ML estimates for real and hypothetical materials (not calculations)

With ML-r2SCAN with HSE06 band edges, we obtain for 4H-SiC(000-1) covered by PdGa (remark: this method failed a lab check) an electron barrier of 1.76 eV.

Calculations on ZnTe(110) covered by VPd2 with ML-r2SCAN with HSE06 band edges (remark: this method failed a lab check) yield an electron barrier of 1.10 eV.

With ML-r2SCAN with HSE06 band edges, we obtain for CaAl2 on c-BN(001) (remark: this method failed a lab check) an electron barrier of 3.04 eV.

Calculations on Au2Pb on AlN(000-1) with ML-r2SCAN with HSE06 band edges (remark: this method failed a lab check) yield an electron barrier of 3.73 eV.

With ML-r2SCAN with HSE06 band edges, we obtain for Rh2P on O-terminated diamond(001) (remark: this method failed a lab check) an electron barrier of 3.07 eV.

Calculations on IrTe2 on H-terminated diamond(110) with ML-r2SCAN with HSE06 band edges (remark: this method failed a lab check) yield an electron barrier of 4.91 eV.

Calculations on Ga2AsSb(110) covered by Pd3Sn with ML-r2SCAN with HSE06 band edges (remark: this method failed a lab check) yield an electron barrier of 0.17 eV.

With ML-r2SCAN with HSE06 band edges, we obtain for β-Ga2O3(-201) covered by LaOs2 (remark: this method failed a lab check) an electron barrier of -0.13 eV.

Calculations on 3C-SiC(110) covered by VP with ML-r2SCAN with HSE06 band edges (remark: this method failed a lab check) yield an electron barrier of 0.50 eV.

Calculations on Nb3Sn on CdS(10-10) with ML-r2SCAN with HSE06 band edges (remark: this method failed a lab check) yield an electron barrier of 0.25 eV.

Calculations on CdS(0001) covered by Au2Ga with ML-r2SCAN with HSE06 band edges (remark: this method failed a lab check) yield an electron barrier of 0.42 eV.

Calculations on Ni3Sn4 on Si(001), with segregated Se with ML-r2SCAN with HSE06 band edges (remark: this method failed a lab check) yield an electron barrier of 0.46 eV.

Calculations on GaSb(001) covered by ScH2 with ML-r2SCAN with HSE06 band edges (remark: this method failed a lab check) yield an electron barrier of 0.24 eV.

With ML-r2SCAN with HSE06 band edges, we obtain for Ga2AsP(001) covered by Zr2Rh (remark: this method failed a lab check) an electron barrier of 0.88 eV.

With ML-r2SCAN with HSE06 band edges, we obtain for ZnO(0001) covered by PdGa5 (remark: this method failed a lab check) an electron barrier of -0.03 eV.

With ML-r2SCAN with HSE06 band edges, we obtain for BP(110) covered by WP2 (remark: this method failed a lab check) an electron barrier of 1.17 eV.

Calculations on SiGe(110) covered by CrB with ML-r2SCAN with HSE06 band edges (remark: this method failed a lab check) yield an electron barrier of 0.62 eV.

Calculations on AlGaN2(000-1) covered by NbCrN with ML-r2SCAN with HSE06 band edges (remark: this method failed a lab check) yield an electron barrier of 1.94 eV.

With ML-r2SCAN with HSE06 band edges, we obtain for AlN(10-10) covered by RhTe (remark: this method failed a lab check) an electron barrier of 3.13 eV.

With ML-r2SCAN with HSE06 band edges, we obtain for InGaP2(001) covered by CoGa3 (remark: this method failed a lab check) an electron barrier of 0.81 eV.

With ML-r2SCAN with HSE06 band edges, we obtain for AlGaAs2(110) covered by YAg (remark: this method failed a lab check) an electron barrier of 0.68 eV.

Calculations on O-terminated diamond(001) covered by Fe with ML-r2SCAN with HSE06 band edges (remark: this method failed a lab check) yield an electron barrier of 3.27 eV.

With ML-r2SCAN with HSE06 band edges, we obtain for 6H-SiC(0001) covered by ZrPt3 (remark: this method failed a lab check) an electron barrier of 1.56 eV.

With ML-r2SCAN with HSE06 band edges, we obtain for Ga2AsSb(110) covered by ScPd2Ga (remark: this method failed a lab check) an electron barrier of -0.01 eV.

Calculations on LaRh2 on InGaP2(001) with ML-r2SCAN with HSE06 band edges (remark: this method failed a lab check) yield an electron barrier of 0.60 eV.

Calculations on N-terminated diamond(110) covered by TaPt3 with ML-r2SCAN with HSE06 band edges (remark: this method failed a lab check) yield an electron barrier of 2.50 eV.

With ML-r2SCAN with HSE06 band edges, we obtain for c-BN(001) covered by Lu5Si3 (remark: this method failed a lab check) an electron barrier of 3.21 eV.

With ML-r2SCAN with HSE06 band edges, we obtain for InGaAs2(001) covered by ZrRu (remark: this method failed a lab check) an electron barrier of -0.18 eV.

Calculations on 3C-SiC(001) covered by Ti2In5 with ML-r2SCAN with HSE06 band edges (remark: this method failed a lab check) yield an electron barrier of 0.40 eV.

Calculations on Zr2Rh on In2AsP(001) with ML-r2SCAN with HSE06 band edges (remark: this method failed a lab check) yield an electron barrier of -0.13 eV.

Calculations on Si(110) covered by LaRh2 with ML-r2SCAN with HSE06 band edges (remark: this method failed a lab check) yield an electron barrier of 0.58 eV.

With ML-r2SCAN with HSE06 band edges, we obtain for Si(001) covered by Nb3Ga2, with Hf segregation (remark: this method failed a lab check) an electron barrier of 0.31 eV.